According to ML-HSE06, Sc3BAs4O16 (#13) has an estimated electronic band gap of 5.7 eV.
At the ML-r2SCAN level, Ca3RhSn3Ge2 (#189) shows an estimated electronic band gap of 0.0 eV.
At the ML-r²SCAN+rVV10 level, amorphous Sn73Al18Ga9 oxide (remark: a learned potential made the glass) shows a mass per unit volume of 6.1 g cm⁻³.
At the ML-r2SCAN level, an AcOCl(100) slab (#129) (from the bulk band edges) shows an ionization energy of 5.6 eV.
According to ML-r2SCAN, Pa3Tc2PdSn3 (#189) has a plasma frequency of 2.1 eV.
At the ML-r²SCAN and r²SCAN+rVV10 level, LiC(NH2)4 (P21) shows a static ε_r of 4.2.
According to ML-r²SCAN+rVV10, InPo (Fm-3m) (remark: without LO-TO splitting) has a highest phonon wavenumber at q = 0 (without LO–TO splitting) of 105 1/cm.
According to ML-r2SCAN, Ca3GeO4Cl2 (#62) has a bulk elastic modulus of 59 GPa.
At the ML-r2SCAN level, IrTi2Sn3 (P4/nmm) shows an E_f of -0.3 eV/atom.
At the ML model of an optimally tuned hybrid with spin-orbit coupling level, AgZnInS3 (#8) shows an estimated electronic band gap of 2.0 eV.
At the ML-TASK level, Rh2Si2Se (#10) shows an estimated electronic band gap of 0.0 eV.
According to ML-r2SCAN, In-doped Au at 450 K has a segregation free energy at grain boundaries (ΔF_seg) of -0.3 eV.
At the ML-r2SCAN level, Zr2Ti2CdN3 (#166) shows a ρ(300 K) of 50 μΩ cm.
At the ML-r2SCAN level, Si91B9 glass (remark: a learned potential made the glass; the modulus is about 15% above a fully relaxed glass's) shows an E-modulus of 102 GPa.
According to an ML model of the study of a defect (r²SCAN+rVV10, against HSE06's band edges, with one trapped carrier's self-interaction removed), a vacant Sn site (VSn) in Ta2FeNiSn2 (#122) (remark: further charges may be stable) has a ΔE_f of the defect at midgap under optimal growth conditions for its formation of 4.9 eV.
According to ML-r2SCAN, MgTaCoIr (#2) has an E_f of -0.4 eV/atom.
According to ML-r2SCAN, amorphous SiO2/HfO2 with a mixed-oxide dipole layer (50% Gd, 50% Th) (remark: a learned potential made the glass; this method failed a lab check; the HfO2 is largely crystalline) has a threshold-voltage change (ΔV_TH) of -0.40 V.
According to ML-r²SCAN with HSE06 band edges, Mg on Ca's site in Ca3BN3 (P4/mmm) (in the growth that favours it most) (remark: further charges may be stable) has a formation energy with the Fermi level at midgap of 0.5 eV.
According to ML-r2SCAN, Mg9Ti3CuP6Pd23 (#156) has a bulk elastic modulus of 141 GPa.
At the ML-r²SCAN+rVV10 with HSE06 band edges level, a cubic NdB6(111)/tetragonal RbAgO(101) stack (remark: this method failed a lab check; 4f levels left out) shows an electron injection barrier of 0.6 eV.
According to ML-r2SCAN, Ti2AgPdRh2 (#166) has a plasma frequency of 3.4 eV.
At the ML-r2SCAN level, amorphous SiO2/HfO2 with an oxide layer of Tm (remark: a learned potential made the glass; this method failed a lab check; the HfO2 is largely crystalline) shows a threshold-voltage change (ΔV_TH) of -0.24 V.
At the ML-r2SCAN level, amorphous Zr37Y21N28C14 at 2.696 g/cm³ (remark: a learned potential made the glass) shows a static relative permittivity of 18.
According to ML-r²SCAN with HSE06 band edges, Hf3Ge2 on Si(111) (remark: this method failed a lab check) has an electron injection barrier of 0.4 eV.
According to ML-r²SCAN with HSE06 band edges, interstitial H in GeTa2O7 (R3m) (remark: further charges may be stable) has a charge-state transition level (1+/0) referenced to the VBM of 4.3 eV.
At the ML-r²SCAN+rVV10 level, C12H8BrCuN2 (#2) shows a shear modulus G of 6 GPa.
At the ML model of a dielectric-dependent hybrid with spin–orbit coupling level, the PbZrO3/PbGeO3 heterojunction, pseudomorphic on KSbO3(001) (remark: this method failed a lab check) shows a valence band offset ΔE_v (positive if lower in the second layer) of 0.2 eV.
According to ML-r2SCAN, Ca6BeAl2BiSb2 (#166) has a shear modulus G of 25 GPa.
According to ML-HSE06, a vacant Si site (VSi) in LiSiC2 (#118) (remark: further charges may be stable) has a charge-state transition level (0/1-) referenced to the VBM of 1.6 eV.
According to ML-r2SCAN, AgBa2F5 (Cmcm) has an estimated electronic band gap of 3.0 eV.
According to ML-r²SCAN with HSE06 band edges, As on the S site (AsS) in Ca2P2S6 (#14) (defect formation energy minimized over growth conditions) (remark: further charges may be stable) has a formation energy with the Fermi level at midgap of 1.4 eV.
At the ML-r2SCAN level, fluorite CaF2 shows an average linear thermal expansivity at T = 300 K of 18 10⁻⁶/K.